Surrogate-model predictions

Ti9Se2(010) deposited on Nb3Se4(10-10) by surrogate r²SCAN+rVV10 → W_sep 1.51 J/m²
Ni2Si(001) deposited on trigonal SiO2(10-10) by surrogate r²SCAN+rVV10 (remark: this method failed a lab check: work of separation) → W_sep 2.6 J/m²
Mn2Au(110) deposited on K2SiF6(111) by surrogate r²SCAN+rVV10 (remark: this method failed a lab check: work of separation) → W_sep 0.18 J/m²
Im-3m V(111) on Fd-3m Bi2Ru2O7(111) by surrogate r²SCAN+rVV10 → W_sep 5.15 J/m²
Hf2Si(211) deposited on ZrSi2(021) by surrogate r²SCAN+rVV10 → W_sep 3.21 J/m²
P63mc ZnO(11-20) on Pnma NdScO3(100) by surrogate r²SCAN+rVV10 → W_sep 1.6 J/m²
CdTe(111)B deposited on La2GeI2(0001) by surrogate r²SCAN+rVV10 → W_sep 0.24 J/m²
hexagonal NbN(10-12) deposited on Ni2Ge(101) by surrogate r²SCAN+rVV10 → W_sep 3.89 J/m²